1. MgMn2P2 in I4/mmm: ML-DFT (r2SCAN) elastic constant (C13) 38 GPa
2. UB$_{8}$Al$_{4}$ in I4/mmm, No. 139: ML-DFT (r2SCAN) elastic constant (C13) 52 GPa
3. V$_{4}$Cr$_{8}$FeRu$_{3}$ in Cmmm, No. 65: ML-DFT (r2SCAN) elastic constant (C13) 86 GPa
4. IrRhInGa in P4mm, No. 99: ML-DFT (r2SCAN) elastic constant (C13) 171 GPa
5. Ba3Zn2GaAg in C2/m: ML-DFT (r2SCAN) elastic constant (C13) 16 GPa
6. Sr$_{2}$Cu$_{2}$Pd$_{3}$ in C2/m, No. 12: ML-DFT (r2SCAN) elastic constant (C13) 45 GPa
7. La$_{4}$Pt$_{3}$TiO$_{12}$ in P$\bar{1}$, No. 2: ML-r2SCAN+U elastic constant (C13) 130 GPa
8. InSrSbS in R3m, No. 160: ML-r2SCAN+rVV10 elastic constant (C13) 25 GPa
9. TmCrSi2 in Cmcm: ML-DFT (r2SCAN) elastic constant (C13) 58 GPa
10. Th$_{3}$In$_{4}$Si$_{2}$C$_{8}$ in P4$_{1}$22, No. 91: ML-DFT (r2SCAN) elastic constant (C13) 84 GPa
11. SbF$_{3}$ in R$\bar{3}$, No. 148: ML-r2SCAN+rVV10 elastic constant (C13) 6 GPa
12. ScIr$_{5}$Al$_{4}$ in P4/mmm, No. 123: ML-DFT (r2SCAN) elastic constant (C13) 168 GPa